Neural-network predictions for real and hypothetical materials:

According to ML-r2SCAN+U, BaAl$_{2}$V$_{2}$NiO$_{10}$ (C2, no. 5) has a magnetic moment of 0.04 μ_B/atom. At the ML-r2SCAN meta-GGA level, CaPt$_{2}$Si (P6$_{2}$22, no. 180) shows a magnetic moment of 0.00 μ_B/atom.